Estimates, from a fitted model

For each compound: ML-estimated formation enthalpy [eV/atom]; ML-estimated Debye temperature θ_D [K]; ML-estimated volume per atom [Å³]; ML-estimated shear modulus [GPa]; ML-estimated tensile modulus [GPa]
intermetallic Al₃Mg₂ (I4/mmm, No. 139): -0.04 428 19.14 27 72
TeGa2: -0.27 209 25.3 21 52
cesium zirconium platinum fluoride (Cs₄ZrPt₂F₁₆): -2.7 183 18.16 11 27.9
SbH5 (C2/c): 0.27 181 14.99 4.6 11.3
In₄La₃Ge₄I₃O₁₇: -2.3 307 16.61 35 90
intermetallic CrPd: -0.08 376 14.20 79 208
Rb₅SIO₉: -1.7 218 18.96 12 32.2
intermetallic ZrIn: -0.44 309 21.9 56 145